Estimated by a model fitted to DFT

According to ML-estimated r2SCAN+rVV10, tetragonal MgSiAs2(110)/tetragonal AgGaS2(110) has an interface separation energy of 1.35 J m⁻².
At the ML-estimated r2SCAN+rVV10 level, tetragonal Na2HgO2(001)/trigonal Pr2O3(0001) shows an interface separation energy of 0.75 J m⁻².
According to ML-estimated r2SCAN+rVV10, Pm-3m TiRu(110) on Pnma Fe3C(010) has an interface separation energy of 4.35 J m⁻².
According to ML-estimated r2SCAN+rVV10, I4/mmm Y2BiO2(001) on Fm-3m Na2S(111) (remark: this method failed a lab check: work of separation) has an interface separation energy of 0.58 J m⁻².
According to ML-estimated r2SCAN+rVV10, Ca(111) on Ta2C(0001) (anti-CdI2 structure) (remark: this method has passed no lab check, and failed one on pairs that react) has a work of interfacial separation per unit area of 2.24 J m⁻².
At the ML-estimated r2SCAN+rVV10 level, hexagonal Zr5Si3(0001)/TaN(11-20) [P-6m2] shows an interface separation energy of 3.98 J m⁻².
According to ML-estimated r2SCAN+rVV10, cubic FeRh(100)/hexagonal Ti(10-11) has an interface separation energy of 4.56 J m⁻².
At the ML-estimated r2SCAN+rVV10 level, cubic ZnFe2O4(100)/cubic Mg3NF3(100) shows an interface separation energy of 1.64 J m⁻².